Surrogate-model predictions

## monoclinic zirconia, pair made of carbon in an interstitial position and a manganese-on-zirconium substitution
surrogate HSE06 results
binding energy (positive if they attract) (Mn_Zr(-2) + C_i(+4) → Mn_Zr–C_i(+2)): 3.09 eV

## diamond cubic Si (space group Fd-3m), Pd on Si's site next to interstitial vanadium (V, which isn't a vacancy)
surrogate HSE06 results
binding energy (positive if they attract) (between neutral defects): 1.6 eV